Learned estimates of DFT results (not first-principles results):

Formula & Symmetry & Functional & Reflectance (λ = 550 nm) [%] \\
\hline
Mn4Ga3Cu6Sn9Pd2 & Cmmm & ML-r²SCAN & 65 \\